Task: estimate the ML-HSE06 result for a vacancy on the O sublattice in Cs3Sr2NbGa2O9 (space group Fm-3m, #225) (remark: further charges may be stable).
Answer: E(0/−1) - E_VBM 4.25 eV

Task: estimate the ML-HSE06 result for N on the O site in α-Li3BO3 (remark: further charges may be stable).
Answer: E(0/−1) - E_VBM 3.17 eV

Task: estimate the ML-HSE06 result for F on O's site in ZnRh2O4 (space group Fd-3m) (remark: further charges may be stable).
Answer: E(0/−1) - E_VBM 2.65 eV

Q: What does ML-DD-RSH-CAM give for N on the Na site in Na3OsN3 (space group Cmcm, #63) (remark: further charges may be stable)?
A: The E(0/−1) - E_VBM is 2.84 eV.

Task: estimate the ML-HSE06 result for vanadium on the Sn site in Mg2SnGeP4 (space group I-4, #82) (remark: further charges may be stable).
Answer: E(0/−1) - E_VBM 0.78 eV

Q: What does ML-r2SCAN with HSE06 band edges give for a vacancy on the Zr sublattice in Ra4PtZr2O10 (space group Cmce, #64) (remark: further charges may be stable)?
A: The E(0/−1) - E_VBM is 0.96 eV.

Task: estimate the ML-r2SCAN with HSE06 band edges result for Cr on V's site in CrVO4 (space group Cmcm) (remark: further charges may be stable).
Answer: E(0/−1) - E_VBM 2.70 eV

Q: What does ML-r2SCAN with HSE06 band edges give for Na on the Ba site in BaSm2PtO5 (space group P4/mbm, #127) (remark: further charges may be stable; 4f levels left out)?
A: The E(0/−1) - E_VBM is 0.57 eV.

Task: estimate the ML-r2SCAN with HSE06 band edges result for N on O's site in Sr2CuO2Br (space group R-3m) (remark: further charges may be stable).
Answer: E(0/−1) - E_VBM 2.37 eV

Task: estimate the ML-r2SCAN with HSE06 band edges result for N on O's site in BaZnTe2O7 (space group Ama2) (remark: further charges may be stable).
Answer: E(0/−1) - E_VBM 1.85 eV

Task: estimate the ML-HSE06 result for Ga vacancy in Cu16Ga15AlTe16S16 (space group P1) (remark: further charges may be stable).
Answer: E(0/−1) - E_VBM 0.11 eV

Q: What does ML-HSE06 give for N on Se's site in BaAgScSe3 (space group P21/m) (remark: further charges may be stable)?
A: The E(0/−1) - E_VBM is 0.02 eV.

Q: What does ML-r2SCAN+rVV10 with HSE06 band edges give for a vacancy on the Se sublattice in AgScSe2S6 (space group C2/c, #15) (remark: further charges may be stable)?
A: The E(0/−1) - E_VBM is 1.07 eV.

Task: estimate the ML-r2SCAN with HSE06 band edges result for Ge vacancy in MgGeP2 (space group I-42d) (remark: further charges may be stable).
Answer: E(0/−1) - E_VBM 1.85 eV

Task: estimate the ML-r2SCAN with HSE06 band edges result for O on the F site in KCaF3 (space group Pnma, #62) (remark: further charges may be stable).
Answer: E(0/−1) - E_VBM 4.81 eV

Task: estimate the ML-DD-RSH-CAM result for a vacancy on the Be sublattice in Li7Be2Al4InCu2S14 (space group P-1, #2) (remark: further charges may be stable).
Answer: E(0/−1) - E_VBM 1.46 eV

Task: estimate the ML-r2SCAN+rVV10 with HSE06 band edges result for a vacancy on the Mg sublattice in BaMg5In4Ga2As10 (space group P-1, #2) (remark: further charges may be stable).
Answer: E(0/−1) - E_VBM 0.12 eV

Q: What does ML-r2SCAN+rVV10 with HSE06 band edges give for Ga on the Sn site in SnSe2 (space group P-3m1, #164) (remark: further charges may be stable)?
A: The E(0/−1) - E_VBM is 0.47 eV.

Q: What does ML-HSE06 give for Al on the Ca site in Ca3Al2P4 (space group Pnnm, #58) (remark: further charges may be stable)?
A: The E(0/−1) - E_VBM is 1.60 eV.

Q: What does ML-r2SCAN with HSE06 band edges give for a Te interstitial in KNaIn2Te4 (space group P4/mcc, #124) (remark: further charges may be stable)?
A: The E(0/−1) - E_VBM is 1.56 eV.

Task: estimate the ML-r2SCAN with HSE06 band edges result for Sb on the Ge site in Ag2MgGeS4 (space group I-4, #82) (remark: further charges may be stable).
Answer: E(0/−1) - E_VBM 1.79 eV

Q: What does ML-r2SCAN with HSE06 band edges give for Se on the K site in KInSe2 (space group C2/c, #15) (remark: further charges may be stable)?
A: The E(0/−1) - E_VBM is 1.24 eV.

Q: What does ML-r2SCAN with HSE06 band edges give for C on O's site in Bi3(TeO6)(BO3) (space group P63) (remark: further charges may be stable)?
A: The E(0/−1) - E_VBM is 2.25 eV.

Task: estimate the ML-HSE06 result for Bi on the Cr site in Cr2Si2O7 (space group P2_1/c, #14) (remark: further charges may be stable).
Answer: E(0/−1) - E_VBM 3.74 eV

Task: estimate the ML-HSE06 result for N on the O site in YAsO4 (space group I4_1/amd, #141) (remark: further charges may be stable).
Answer: E(0/−1) - E_VBM 2.95 eV

Task: estimate the ML-r2SCAN with HSE06 band edges result for a vacancy on the Cd sublattice in AuCuCdGeS4 (space group I-4, #82) (remark: further charges may be stable).
Answer: E(0/−1) - E_VBM 0.07 eV

Task: estimate the ML-r2SCAN with HSE06 band edges result for a vacancy on the Sc sublattice in ScAlN2 (space group Pmc2_1, #26) (remark: further charges may be stable).
Answer: E(0/−1) - E_VBM 1.57 eV

Task: estimate the ML-HSE06 result for Te on the Ga site in Ga2GeTe (space group I-42d, #122) (remark: further charges may be stable).
Answer: E(0/−1) - E_VBM 0.49 eV

Task: estimate the ML-r2SCAN+rVV10 with HSE06 band edges result for Se on the Mo site in MoSeS (space group P6_3mc, #186) (remark: further charges may be stable).
Answer: E(0/−1) - E_VBM 0.67 eV

Task: estimate the ML-HSE06 result for N on the Te site in CdTe (space group P6_3mc, #186) (remark: further charges may be stable).
Answer: E(0/−1) - E_VBM 0.08 eV

Q: What does ML-r2SCAN with HSE06 band edges give for N on the O site in Ag2InGaO4 (space group P-3m1, #164) (remark: further charges may be stable)?
A: The E(0/−1) - E_VBM is 0.79 eV.

Task: estimate the ML-HSE06 result for a vacancy on the Zn sublattice in Sr3ZnWO7 (space group P-4m2, #115) (remark: further charges may be stable).
Answer: E(0/−1) - E_VBM 0.97 eV